# Output of a DFT surrogate for known or invented materials (not first-principles results)

[ML-r2SCAN] Hf₇CuSi₃N [Pmmn, no. 59]: width of hyperbolic range = 0.000 eV
[ML-r2SCAN] Ni₅CuZn₄ [P4/mmm, no. 123]: width of hyperbolic range = 0.000 eV
[ML-r2SCAN+rVV10] Sr₂PtAl [R3m, no. 160]: width of hyperbolic range = 0.000 eV
[ML-r2SCAN] ScAlSi [Fdd2, no. 43]: width of hyperbolic range = 0.000 eV
[ML-r2SCAN] Pd₇AuGe₂ [I4/mmm, no. 139]: width of hyperbolic range = 0.000 eV
[ML-r2SCAN] Ba₇Al₃₂Co₃RuPt₇ [P1, no. 1]: width of hyperbolic range = 0.000 eV
[ML-r2SCAN] Sc₃V₅Pd₂ [P4/mmm, no. 123]: width of hyperbolic range = 0.000 eV
[ML-r2SCAN] Er₂Al₃Cu₄ [Cmce, no. 64]: width of hyperbolic range = 0.000 eV
[ML-r2SCAN] CaNi3Ge2 [Cm]: width of hyperbolic range = 0.000 eV
[ML-r2SCAN] ZnMgPd₄Ga₂ [R-3m, no. 166]: width of hyperbolic range = 0.000 eV
[ML-r2SCAN] Y₅GeU₄ [I4/m, no. 87]: width of hyperbolic range = 0.000 eV
[ML-r2SCAN] SrCuMg2S4 [Cmcm]: width of hyperbolic range = 0.064 eV
[ML-r2SCAN] Y₂Ni₄ZnGe₃ [P-4m2, no. 115]: width of hyperbolic range = 0.000 eV
[ML-r2SCAN] Hf₄RhZn [P4/mmm, no. 123]: width of hyperbolic range = 0.000 eV
[ML-r2SCAN] Sc11Ga34AgPd6 [Pnma]: width of hyperbolic range = 0.000 eV
[ML-r2SCAN] LaYGa₃ [Cmcm, no. 63]: width of hyperbolic range = 0.000 eV
[ML-r2SCAN] Sc4Pd3Sr [Pmm2]: width of hyperbolic range = 0.000 eV
[ML-r2SCAN] Y3Mg3RhSc2 [P-62m]: width of hyperbolic range = 0.000 eV
[ML-r2SCAN] V₃Ni₆Al [C2/c, no. 15]: width of hyperbolic range = 0.000 eV
[ML-r2SCAN] Ce₄PdSe₂S [P2/m, no. 10]: width of hyperbolic range = 0.000 eV
[ML-r2SCAN] Mg₈Ga₂Sn [C2/m, no. 12]: width of hyperbolic range = 0.000 eV
[ML-r2SCAN] Mg₄Cu₃Zn [P4/mmm, no. 123]: width of hyperbolic range = 0.000 eV
[ML-r2SCAN] Sc₂Cu₂Sn [Cmmm, no. 65]: width of hyperbolic range = 0.000 eV
[ML-r2SCAN] Ba₂Ca₂Au₃ [C2/m, no. 12]: width of hyperbolic range = 0.000 eV